Predictions of a model fitted to DFT for possibly hypothetical materials (not calculations)

We ran ML-r²SCAN on Ir3FeGa15Mn6Y3 (P4/mmm, #123) and found that its elastic shear modulus is 58 GPa.

We ran ML-r²SCAN on AlNb7 (I4/mmm, #139) and found that its bare plasma frequency ω_pl is 4.38 eV.